formula & space group & theory & plasma frequency [eV] \\
\hline
Ni2CuMg3La3 & No. 24 & ML-r2SCAN meta-GGA & 2.84 \\
Ca2PdZn3Ga4 & P-4m2 & ML-r2SCAN meta-GGA & 5.92 \\